Surrogate-model predictions

Fm-3m Co(111) on top of C2/c SnNb₂O₆(001) | ML-r2SCAN+rVV10 (remark: this method failed a lab check: work of separation) | work of separation: 1.55 J/m²
Fm-3m Co2FeAl(111) on P-6m2 WN(10-12) | ML-r2SCAN+rVV10 | work of separation: 5.27 J/m²
Pm-3m CoAl(100) on top of P6₃cm GdInO₃(10-10) | ML-r2SCAN+rVV10 (remark: this method failed a lab check: work of separation) | work of separation: 2.74 J/m²
Pbcn AlTaO₄(010) on top of R-3c Ga₂O₃(0001) | ML-r2SCAN+rVV10 | work of separation: 1.72 J/m²
Fm-3m PtIn₂(111) on top of P6/mmm ThIr₅(0001) | ML-r2SCAN+rVV10 | work of separation: 3.14 J/m²
Cmce BaSiN₂(010) on top of Pm-3m SrTiO₃(110) | ML-r2SCAN+rVV10 | work of separation: 0.6 J/m²
Pnma HfSi(001) on top of P6₃/mmc Ti₂AlN(0001) | ML-r2SCAN+rVV10 | work of separation: 3.91 J/m²
I4/mmm TiH₂(112) on top of Pnma Ni₂Si(001) | ML-r2SCAN+rVV10 | work of separation: 2.95 J/m²
Fm-3m Al(111) on Pnma Sr2Ge(010) | ML-r2SCAN+rVV10 (remark: this method failed a lab check: work of separation) | work of separation: 1.38 J/m²
I4/mmm In(001) on top of R-3m Ca₂PI(0001) | ML-r2SCAN+rVV10 (remark: this method failed a lab check: work of separation) | work of separation: 0.21 J/m²
P-6m2 ZrTe(10-10) on top of I4/mcm KN₃(112) | ML-r2SCAN+rVV10 (remark: this method failed a lab check: work of separation) | work of separation: 0.27 J/m²
Pm-3m NiAl(110) on P63mc PbI2(0001) [4H polytype] | ML-r2SCAN+rVV10 (remark: this method failed a lab check: work of separation) | work of separation: 0.27 J/m²
P6₃/mmc Pt₂Si₃(0001) on top of Fm-3m Al(100) | ML-r2SCAN+rVV10 | work of separation: 2.73 J/m²
Im-3m Ta(110) on top of P-42₁m BaSe₃(100) | ML-r2SCAN+rVV10 (remark: this method failed a lab check: work of separation) | work of separation: 3.64 J/m²
P41212 Ti5Si4(100) on P213 PdGa(111) | ML-r2SCAN+rVV10 | work of separation: 3.82 J/m²
film of Pb(111) on In₂O₃(01−12) (corundum type) | ML-r2SCAN+rVV10 (remark: this method failed a lab check: a work of adhesion's change between two substrates) | work of separation: 0.93 J/m²
Fm-3m Ag(100) on top of P4/mcc NbTe₄(110) | ML-r2SCAN+rVV10 | work of separation: 0.88 J/m²
P-6m2 MoP(0001) on top of Fd-3m PrMg₂(110) | ML-r2SCAN+rVV10 | work of separation: 3.37 J/m²
P4₂/mnm V₈N(110) on top of Pm-3m ThTe(100) | ML-r2SCAN+rVV10 | work of separation: 3.3 J/m²
P4/mmm CoPt(001) on top of P-6m2 GaSe(0001) | ML-r2SCAN+rVV10 (remark: this method failed a lab check: work of separation) | work of separation: 0.89 J/m²
P63/mmc MoTe2(0001) on P-3m1 MgO2H2(0001) | ML-r2SCAN+rVV10 | work of separation: 0.24 J/m²